Estimated by a model fitted to DFT

crystal, method, remark, work of separation [J/m²]
InTe(111)/hexagonal C(0001) stack, ML-estimated r2SCAN+rVV10, -, 0.3
P63/mmc Tb(0001) on Fm-3m Be2C(111), ML-estimated r2SCAN+rVV10, this method failed a lab check: work of separation, 1.9